Estimated by a model fitted to DFT

{"compound": "orthorhombic NiB(010) on cubic SrMg(111)", "method": "ML-predicted r2SCAN+rVV10", "W_sep [J/m^2]": 2.22}